We used a machine-learned model to estimate what the named method would give for every value below; these are not calculations or measurements. Some random noise has been added.

The predicted interface segregation energy (lowest-energy interface site minus semiconductor bulk site) for B on the Si sublattice sitting between the Pt2Si (ThH2 type) film and the Si(110) surface (remark: an idealized interface), using ML-estimated r2SCAN, is -0.3 eV.
Our ML-estimated r2SCAN estimate of the best-site segregation energy (interface minus semiconductor interior) for the Ni interstitial in the interfacial region of Pd2Ge/Si(111) (remark: an idealized interface) is -1.1 eV.
Here the interfacial segregation energy (energy at the preferred interface site, taking the semiconductor interior as zero) for an interface between YH2 and Si(001) containing S on a host lattice site (remark: an idealized interface) is given by ML-estimated r2SCAN as -3.70 eV.
In the ML-estimated r2SCAN description of Pt5Ga3 (relaxed from COD 1523253) on Si(001) with Bi at a site normally held by Si at the interface (remark: an idealized interface), the bulk-to-interface segregation energy is about -0.93 eV.
Within ML-estimated r2SCAN, the segregation energy (final minus initial energy as the dopant leaves the semiconductor interior for the best interface site) for the Fe interstitial sitting between the Ni2Si film and the Ge(111) surface (remark: an idealized interface) comes to about -2.29 eV.
For the dopant segregation energy of an interstitial Co atom in the interfacial region of WGe2/Si(110) (remark: an idealized interface), ML-estimated r2SCAN yields -1.74 eV.
When an extra H atom between lattice sites at the interface that Si(001) forms with Mo (remark: an idealized interface) is treated with ML-estimated r2SCAN, the best-site segregation energy is -1.2 eV.
Within ML-estimated r2SCAN, the interfacial segregation energy for F at an interstitial site at the interface between Ag3Sn and Si(001) (remark: an idealized interface) comes to -1.4 eV.
If you need the dopant segregation energy (best interface site relative to the semiconductor interior, negative if the interface is preferred) for Ga at a site normally held by Si placed at the V (bcc)-on-SiGe(001) interface (remark: an idealized interface), ML-estimated r2SCAN gives -0.62 eV.
If ML-estimated r2SCAN is used for Ga on the Si sublattice at the interface that SiGe(001) forms with WIr (relaxed from COD 1523681) (remark: an idealized interface), the resulting solute segregation energy (energy with the dopant at its preferred interface site less that with it in the semiconductor) is about -0.6 eV.
The best-site segregation energy for the Bi_Ge substitutional defect at the buried interface of LaSi-covered Ge(001) (remark: an idealized interface), according to ML-estimated r2SCAN, is -2.1 eV.
If ML-estimated r2SCAN is used for Bi on a host lattice site at the junction of Ru (hcp) and Si(110) (remark: an idealized interface), the resulting best-site segregation energy (interface minus semiconductor interior) is -1.3 eV.
